# Machine-learning estimates for known or invented materials (not calculations)

[ML-r2SCAN with HSE06 band edges] YNi3 on Si(110) (remark: this method failed a lab check): n-SBH = 0.42 eV
[ML-r2SCAN with HSE06 band edges] VPd3/Ga2AsSb(001) interface (remark: this method failed a lab check): n-SBH = 0.20 eV
[ML-r2SCAN with HSE06 band edges] RhAs on GaN(000-1) (remark: this method failed a lab check): n-SBH = 1.46 eV
[ML-r2SCAN with HSE06 band edges] ScRu/GaSb(110) interface (remark: this method failed a lab check): n-SBH = 0.27 eV
[ML-r2SCAN with HSE06 band edges] BePd on CdS(10-10) (remark: this method failed a lab check): n-SBH = 0.26 eV
[ML-r2SCAN with HSE06 band edges] VNi2Ga/Ge(001) interface (remark: this method failed a lab check): n-SBH = 0.48 eV
[ML-r2SCAN with HSE06 band edges] YAu/F-terminated diamond(111) interface (remark: this method failed a lab check): n-SBH = 0.42 eV
[ML-r2SCAN with HSE06 band edges] RhGa/SiGe(001) interface (remark: this method failed a lab check): n-SBH = 0.77 eV
[ML-r2SCAN with HSE06 band edges] TaS2/InGaP2(110) interface (remark: this method failed a lab check): n-SBH = 0.84 eV
[ML-r2SCAN with HSE06 band edges] Hf3Rh5/H-terminated diamond(110) interface (remark: this method failed a lab check): n-SBH = 4.74 eV
[ML-r2SCAN with HSE06 band edges] NbAl3/Ga2AsP(001) interface (remark: this method failed a lab check): n-SBH = 0.86 eV
[ML-r2SCAN with HSE06 band edges] OsO2/AlP(110) interface (remark: this method failed a lab check): n-SBH = 1.02 eV
[ML-r2SCAN with HSE06 band edges] HfAl3 on Si(001), with segregated In (remark: this method failed a lab check): n-SBH = 0.36 eV
[ML-r2SCAN with HSE06 band edges] Mg3La/3C-SiC(110) interface (remark: this method failed a lab check): n-SBH = 0.57 eV
[ML-r2SCAN with HSE06 band edges] YC2/O-terminated diamond(001) interface (remark: this method failed a lab check): n-SBH = 3.70 eV
[ML-r2SCAN with HSE06 band edges] Zr2Si/4H-SiC(000-1) interface (remark: this method failed a lab check): n-SBH = 1.38 eV
[ML-r2SCAN with HSE06 band edges] WIr3/AlN(10-10) interface (remark: this method failed a lab check): n-SBH = 3.04 eV
[ML-r2SCAN with HSE06 band edges] HfH2 on O-terminated diamond(111) (remark: this method failed a lab check): n-SBH = 3.67 eV
[ML-r2SCAN with HSE06 band edges] La2Ni3/Si(001) interface, with interfacial Sb (remark: this method failed a lab check): n-SBH = 0.31 eV
[ML-r2SCAN with HSE06 band edges] BaSi on InGaP2(110) (remark: this method failed a lab check): n-SBH = 0.75 eV
[ML-r2SCAN with HSE06 band edges] WN/Si(110) interface, with interfacial Se (remark: this method failed a lab check): n-SBH = 0.19 eV
[ML-r2SCAN with HSE06 band edges] Pt3Si/InAlP2(110) interface (remark: this method failed a lab check): n-SBH = 1.15 eV
[ML-r2SCAN with HSE06 band edges] RuO2/ZnO(0001) interface (remark: this method failed a lab check): n-SBH = 0.99 eV
[ML-r2SCAN with HSE06 band edges] RhIn/CdZnTe2(001) interface (remark: this method failed a lab check): n-SBH = 0.67 eV